# Predictions of a model fitted to DFT for known or invented materials (not first-principles results)

* triclinic BaCoTe2O8 (P-1): ML-r2SCAN+U valence-band hole effective mass 10.8 m0
* triclinic MgAlGa4CuO10 (P-1): ML-r2SCAN valence-band hole effective mass 5.1 m0
* cubic Ag4Pt4Rh18Au15 (I23): ML-r2SCAN free-carrier plasma frequency 3.30 eV
* (20-1) monoclinic Sr8PtGe2O14 surface (C2), from the bulk band edges: ML-r2SCAN IP 4.50 eV
* La2Si2O7(011)/Ga2AsP(100) [zincblende (110)]: ML-r2SCAN+rVV10 with HSE06 band edges valence band offset (La2Si2O7 relative to Ga2AsP) -2.63 eV
* trigonal Au2Pt3 (P-3m1): ML-HSE06 estimated energy gap 0.00 eV
* Co7Ti58Y22Zr13 amorphous alloy: ML-r2SCAN (remark: a learned potential made the glass) volumetric mass density 5.01 g/cm³
* (101) monoclinic C13H13N surface (P2_1): ML-r2SCAN+U E_surf 0.04 J/m^2
* (100) orthorhombic Sr2BiInSe5 surface (Cmc2_1), from the bulk band edges: ML-r2SCAN+rVV10 IP 5.08 eV
* ThSi2 (R-3m): ML-PBEsol ρ(300 K) 20.0 uOhm cm
* cubic ZnSe2 (Pa-3): ML-HSE06 estimated energy gap 1.64 eV
* monoclinic Sc4Se3SCl4 (Pm): ML-r2SCAN ε_elec from r2SCAN 5.17
* Rh(111) on a MoC(10−11) (tungsten carbide structure) substrate: ML-r2SCAN+rVV10 (remark: this method failed a lab check) work of separation W_sep 4.62 J/m^2
* Al36Ta11W53 amorphous alloy: ML-r2SCAN (remark: a learned potential made the glass; the modulus is about 15% above a fully relaxed glass's) Young's modulus 192 GPa
* Y2CuMnO6 (Cm): ML-HSE06 estimated energy gap 2.45 eV
* AlAs1−xPx (x = 0.5625)/AlxGa1−xP (x = 0.9375) heterojunction on GaAs(001): ML-HSE06 + SOC (remark: this method failed a lab check) conduction band offset (Al0.9375Ga0.0625P relative to AlAs0.4375P0.5625) -0.15 eV
* rhombohedral CsTaF6 (R-3): ML-r2SCAN high-frequency dielectric constant 2.09
* triclinic La4Zr3O12 (P1), point defect Nb_Zr: ML-r2SCAN with HSE06 band edges (remark: further charges may be stable) (1+/0) defect level above the top of the valence band 3.99 eV
* cubic Rb2Ti2O5 (P-43m): ML-r2SCAN valence-band hole effective mass 6.8 m0
* Zr2GeO6 (C2): ML-r2SCAN+rVV10 rigidity modulus 45.7 GPa
* monoclinic C2H5N5 (P2_1/c): ML-r2SCAN+rVV10 valence-band hole effective mass 7.8 m0
* In0.4375Ga0.5625As0.375Sb0.625/InxGa1−xAs (x = 0.75) heterojunction on GaAs0.625Sb0.375(001): ML-HSE06 + SOC (remark: this method failed a lab check) conduction band offset (In0.75Ga0.25As relative to In0.4375Ga0.5625As0.375Sb0.625) -0.53 eV
* post-titanite CaGe2O5: ML-HSE06 with spin-orbit coupling where it matters, over all directions conduction-band effective mass 0.36 m0
* (112) tetragonal CsSr3Ge3Tm20 surface (P4_2/mmc): ML-r2SCAN electron work function 2.87 eV
* V3Ge on GaN(10-10): ML-r2SCAN interfacial energy 1.52 J/m^2
* monoclinic RbSi3BP4 (P2_1/m): ML-GW (G₀W₀@r2SCAN) estimated energy gap 2.45 eV
* Sr8Bi3Sb2 (Cmmm): ML-r2SCAN+rVV10 formation energy -1.09 eV per atom
* YOF(0001)/NiCl2(0001) junction: ML-r2SCAN+rVV10 (remark: this method failed a lab check) work of separation W_sep 0.24 J/m^2
* rhombohedral K2TaNbO6 (R3): ML-r2SCAN rigidity modulus 34.1 GPa
* AlP(110)/Al5C3N(0001) junction: ML-r2SCAN+rVV10 (remark: this method failed a lab check) work of separation W_sep 0.62 J/m^2
* (10-14) rhombohedral YSc3Pa3AgS14 surface (R-3m): ML-r2SCAN+rVV10 E_surf 0.62 J/m^2
* Al4C3(0001)/BaWO4(101), lattice match 2: ML-r2SCAN+rVV10 with HSE06 band edges valence band offset (Al4C3 relative to BaWO4) 3.82 eV